Estimates from a network trained on simulations for known or invented materials

Crystal  Space group  Case  Theory  Work function [eV]
In₃NbTi₄  P4/mmm, No. 123  (100) facet  ML-DFT-r2SCAN  3.93
InNi2Si  Fm-3m  (111) surface  ML-DFT-r2SCAN  4.37
Ca₅Pd₆Pt₃Sn₃  Im-3m, No. 229  (211) facet  ML-DFT-r2SCAN  3.43
CuSTe  P2₁3, No. 198  (100) facet  ML-r2SCAN+rVV10  4.95
La2RhAu2  C2/m  (110) surface  ML-DFT-r2SCAN  2.99
Be4Al4Cr3Cu  Imm2  (010) surface  ML-DFT-r2SCAN  4.48
TiRhZn2  Pmmn  (101) surface  ML-DFT-r2SCAN  4.26
Se₄TiV  C2/m, No. 12  (40-1) facet  ML-DFT-r2SCAN  5.61